Machine-learning estimates (not simulated directly)

* Pt$_{2}$As$_{2}$O$_{7}$ (space group Fd$\bar{3}$m): ML-HSE06 hybrid DFT static relative permittivity 37.8
* Ni$_{2}$Zn(PO$_{4}$)$_{2}$ (space group P2$_{1}$/c): ML-r2SCAN+U, with HSE06's ε∞ static relative permittivity 7.5
* Na$_{7}$TaCo$_{3}$N$_{5}$ (space group P$\bar{6}$): ML-r2SCAN+rVV10 static relative permittivity 11.0
* KInU$_{2}$O$_{8}$ (space group I4$_{1}$/a): ML-r2SCAN meta-GGA static relative permittivity 17.1